# Output of a DFT surrogate for real and hypothetical materials

[ML-DFT (r2SCAN)] triclinic lithium yttrium double tungstate (P-1), (10-1) facet: surface energy per unit area = 0.59 J m⁻²
[ML-DFT (r2SCAN)] crystalline Ru3V on amorphous ZrO2 (remark: a learned potential made the glass): rigid work of separation = 2.51 J m⁻²